ordered Ga1.5Al0.5O3 (0 0 1) surface [Pba2, no. 32], from the bulk band edges by ML-HSE06 hybrid DFT => electron affinity 4.2 eV
CaHf(VO4)2 [C2/m] by ML-r2SCAN meta-GGA => strongest infrared line 718 cm-1